# Estimates from a network trained on simulations for known or invented materials (not first-principles results)

formula & space group & system & method & remark & result \\
\hline
Cu2MgSnS4 & Pm, No. 6 & - & ML-r²SCAN+rVV10 & - & predicted band gap 0.06 eV \\
NaPd3Sn2 & P6mm, No. 183 & - & ML-DFT-r2SCAN & - & shear modulus 33.6 GPa \\
a-(In2O3)0.351(SnO2)0.405(HfO2)0.243 & - & - & ML-DFT-r2SCAN & a learned potential made the glass & static dielectric constant 16.4 \\
CuCoAuSe3 & C2/m, No. 12 & - & ML-DFT-r2SCAN & - & formation energy -0.17 eV per atom \\
GaAs0.125Sb0.875/Al0.6875Ga0.3125As0.3125Sb0.6875 on InAs(110) & - & - & ML-HSE06+SOC & this method failed a lab check & electron barrier from the first layer into the second 0.47 eV \\
amorphous Si74N26 at 2.822 g/cm³ & - & - & ML-r²SCAN+rVV10 & a learned potential made the glass & Young's modulus 173 GPa \\
ZnCoAgIO7 & C2, No. 5 & - & ML-r²SCAN+U and HSE06 & - & static dielectric constant 12.1 \\
Sr4HfTi3O12 & Pnma & at 300 K & ML-DFT-r2SCAN & - & isotopically pure lattice thermal conductivity 2.69 W/(m K) \\
monolayer platinum diselenide/scandium (0001) interface & - & - & ML-r²SCAN+rVV10 & - & unrelaxed work of separation 3.81 J/m² \\
LiSr4CeCd4P7 & R3m, No. 160 & - & ML-DFT-PBEsol & - & shear modulus 35.4 GPa \\
Ba5As & P-1, No. 2 & - & ML-DFT-r2SCAN & - & plasma frequency 1.03 eV \\
In16Ga15Si2P31 & Pm & In migration by the interstitial mechanism, charge: 1, path: the easiest & ML-r²SCAN+rVV10 on a learned potential's paths & - & migration barrier 0.65 eV \\
AgCd3 & P-6m2, No. 187 & neutral cadmium vacancy, Cd-rich & ML-r²SCAN+rVV10 & - & formation energy 0.49 eV \\
amorphous B oxynitride with 68% N & - & - & ML-r²SCAN+rVV10 & a learned potential made the glass & density 2.27 g/cm³ \\
Mo3Si on CdZnTe2(110) & - & - & ML-DFT-r2SCAN & - & interface energy 1.73 J/m² \\
Ta2OsGa2 & P4/mnc, No. 128 & (212) face & ML-DFT-r2SCAN & - & surface energy 2.08 J/m² \\
FeIn15Al16Sb32 & P-42m, No. 111 & - & ML-r²SCAN+rVV10 & - & bulk modulus 51.6 GPa \\
Tl(0001) on YOF(0001) (rhombohedral oxyfluoride structure) & - & - & ML-r²SCAN+rVV10 with HSE06 band edges & - & electron barrier 2.44 eV \\
titanium monoboride deposited on 6H-SiC (000-1) & - & - & ML-DFT-r2SCAN & - & interface energy 1.62 J/m² \\
KRb6Na2Ag9P6 & R-3m, No. 166 & - & ML-r²SCAN+rVV10 & - & electron effective mass 0.35 electron masses \\
Ru & Im-3m & dilute In solute & ML-DFT-r2SCAN & - & heat of solution from its element 0.65 eV \\
a-Al2O3 with a Be3Ta metal gate & - & - & ML-DFT-r2SCAN & a learned potential made the glass; this method failed a lab check & effective work function 3.80 eV \\
Os(0001) on BiOCl(001) (matlockite structure) & - & - & ML-r²SCAN+rVV10 with HSE06 band edges & - & electron barrier 0.08 eV \\
amorphous Ge56Zn44 & - & - & ML-DFT-r2SCAN & a learned potential made the glass & static dielectric constant 21.1 \\
Cu2CdSiTe4 & I-42m, No. 121 & nickel atom occupying a copper lattice site, in the growth that favours it most & ML-r²SCAN+rVV10 with HSE06 band edges & further charges may be stable & formation energy with Fermi level in mid gap 1.27 eV \\
a-SiO2/a-HfO2 (Ce oxide layer) & - & - & ML-DFT-r2SCAN & a learned potential made the glass; this method failed a lab check; the HfO2 is largely crystalline & threshold shift -0.486 V \\
Mg68Ge20Si12 metallic glass & - & - & ML-DFT-r2SCAN & a learned potential made the glass & static dielectric constant 14.7 \\
a-(Ta2O5)0.55(SiO2)0.45 & - & - & ML-DFT-r2SCAN & a learned potential made the glass & static dielectric constant 12.4 \\
spinel CdSc2S4 & - & zirconium atom occupying a scandium lattice site, in the growth that favours it most & ML-r²SCAN with HSE06 band edges & further charges may be stable & formation energy with Fermi level in mid gap -0.63 eV \\
Ca5(PS4)3Cl & Pmm2, No. 25 & - & ML-DFT-r2SCAN & - & static dielectric constant 9.8 \\
C2/m NbTe2(20-1) on P-1 HfZrO4(101) [baddeleyite (-101)] & - & - & ML-r²SCAN+rVV10 & this method failed a lab check & work of separation 0.45 J/m² \\
Sc2Ni2BiSb & Pm, No. 6 & - & ML-r²SCAN+rVV10 & - & electron effective mass 0.74 electron masses \\